crystal; symmetry; system; method; remark; result
LaAlO₃(10−10)–W(110) interface; -; -; ML-r²SCAN+rVV10; this method failed a lab check; ideal work of separation 1.58 J/m²
Yb-Ru-Zn compound YbRu₃Zn₂; P6/mmm; (0001) slab; ML-r2SCAN; -; work function φ 3.82 eV
N1 Nb1 O3 Ti1; Amm2; for T = 300 K; ML-r²SCAN+U; -; isotope-pure lattice thermal conductivity (LTC) 9.0 W/(m K)
film of rhombohedral CuRhO₂(01-12) on B1 LiF(100), fit 2; -; -; ML-r²SCAN+rVV10 with HSE06 band edges; -; valence band discontinuity ΔEv (positive if higher in CuRhO₂) 4.43 eV